Crystal & Space group & Theory & Refractive index along the c axis at 589 nm \\
\hline
strontium hafnium oxide (Sr2Hf7O16) & P-1, no. 2 & ML-r2SCAN shifted to the HSE06 gap & 2.0 \\